According to ML-r2SCAN+rVV10, non-crystalline S0.84Si0.16 (remark: a learned potential made the glass) has a Young's modulus of 10.6 GPa.